Ag5O4PSe(100) slab (P4/nmm, No. 129); ML-r²SCAN; surface energy 0.47 J/m^2
CoIrMg(112) slab (Imma, No. 74); ML-r²SCAN; electron work function 4.34 eV